Estimates, from a fitted model

Columns: ML-estimated thermal conductivity [W/(m K)]; ML-estimated bulk modulus [gigapascals]; ML-estimated rigidity modulus [GPa]
CuNaS, 1.5 47.5 26.4
Ag₃Gd₂RbSe₅ (#63), 0.59 44.5 21.0
AsBiSe₄ (#2), 0.79 28.0 13.3
CeC, 11 88 40.4
Cl2CuSTl, 0.53 27.8 11.6
Pt₂S₆Ti, 13 48.5 29.1
CdO₈Rb₂Sn₃, 2.6 89 39.4
Cd₀.₈₃Be₀.₁₇Se, 2.2 58 18.4
Cl₄Pd, 3.3 15.7 7.8
Al₁.₉₆Ga₀.₀₄O₃, 17 245 153
CsAg₅Te₀.₉₆S₂.₀₄, 0.19 37.8 12.6
AgBSe₂, 1.0 69 19.7
BeAl₁.₉₅Cr₀.₀₅O₄, 24 238 154
Cd₀.₄₉Mn₀.₅₁Te, 2.0 37.3 12.5
I₂RbTl, 0.44 12.1 6.3
As₄NiSi₃, 7.3 88 45.6
CaCu₂S₄Sn, 1.6 57 19.3
Na5DyH4O8, 1.9 40.1 19.9
In₀.₉Hf₀.₁As, 4.0 61 26.4
H₅InO₉P₂, 1.7 37.4 23.3
InOPdSe, 2.9 88 28.0
Na2HCBr, 1.5 19.9 10.4
In₂N₆Zr₃, 6.7 179 90
K₂O₆TeZr (#146), 5.4 142 93
BeGeP₂, 56 93 67
Be₂N₃Ta, 10 211 128
Ag₃S₈Se₄Y₇, 1.4 64 27.4
H₄Hf, 15 102 59
F₆FeKPd, 2.3 41.2 18.5
MgZn2In, 90 58 23.4
PtSbTm, 3.0 128 58
Y5Ge1.32Ru1.68 (P63/mcm), 1.4 72 37.1